Machine-learning estimates, not calculations

Q: What does estimated r²SCAN+rVV10 give for Pnma TiSi(210) grown on P2/c ZnWO4(010) (remark: this method failed a lab check: work of separation)?
A: The work of separation W_sep is 1.1 J/m².

Task: estimate the estimated r²SCAN+rVV10 result for P63/mmc Re(10-10) grown on P63/mmc Mo2GaC(0001).
Answer: work of separation W_sep 5.92 J/m²

Task: estimate the estimated r²SCAN+rVV10 result for I4/mmm TiH2(101) grown on I4/mcm W5Si3(101).
Answer: work of separation W_sep 2.99 J/m²

Task: estimate the estimated r²SCAN+rVV10 result for C2/m Gd3BiO3(20-1) grown on I4/mmm Rb2HgO2(001).
Answer: work of separation W_sep 1.01 J/m²

Task: estimate the estimated r²SCAN+rVV10 result for F-43m BAs(111)B grown on P42/m La2Pd2O5(100).
Answer: work of separation W_sep 1.84 J/m²

Task: estimate the estimated r²SCAN+rVV10 result for Pmmn Cu3Al(001) grown on Fm-3m NaBr(100) (remark: this method failed a lab check: work of separation).
Answer: work of separation W_sep 0.52 J/m²

Q: What does estimated r²SCAN+rVV10 give for Fm-3m Ag(111) grown on P63/mmc Sr(10-11)?
A: The work of separation W_sep is 1.56 J/m².

Q: What does estimated r²SCAN+rVV10 give for Cmcm ScGe(111) grown on Pcca BiGaO3(001) (remark: this method failed a lab check: work of separation)?
A: The work of separation W_sep is 1.3 J/m².